Estimates for ideal, clean interfaces

crystal; functional; remark; W_sep [J m⁻²]
P6/mmm NbAu2(10-10) on P3121 Te(10-10); ML-r2SCAN+rVV10; this method failed a lab check: work of separation; 2.81
rhombohedral RbErO₂(0001)/A-type Nd₂O₃(011̄1) interface; ML-r2SCAN+rVV10; -; 0.24